Read every value below as a machine-learned estimate of what the stated method would give, not as a calculation or measurement. Some random noise has been added.

For a system consisting of a single magnesium atom replacing Si at the interface of LaNi<sub>3</sub> (relaxed from COD 1539220) on silicon(111) (remark: an idealized interface), the surrogate r2SCAN dopant segregation energy (best interface site relative to the semiconductor interior, negative if the interface is preferred) is -3.72 eV.
Checked the surrogate r2SCAN segregation energy (dopant energy at the best interface site minus that inside the semiconductor) for phosphorus on a host lattice site at the interface that silicon(111) forms with zirconium carbide (remark: an idealized interface) and got -1.3 eV.
If surrogate r2SCAN is used for a substitutional bismuth atom at an interface site in the Pt<sub>3</sub>Pb/silicon(001) stack (remark: an idealized interface), the resulting dopant segregation energy (positive if the dopant prefers the semiconductor interior to every interface site) is -0.91 eV.
Method: surrogate HSE06; property: binding energy (positive if they attract) (between neutral defects); structure: the Hf-Be pair (HfSi–BeSi) in Si; value: about 1.4 eV.
The surrogate HSE06 data give the binding energy (positive if they attract) (between neutral defects) for the Be-Ta pair (BeSi–TaSi) in zinc-blende Si0.5Ge0.5 (alloy with ordered site occupancy) as 1.6 eV.
